Machine-learning estimates for materials that may not exist (not first-principles results).

Formula	Space group	Functional	Largest local spin moment inside an integration sphere [Bohr magnetons]
S6 Ti3 V1	R-3, No. 148	ML-r2SCAN	2.06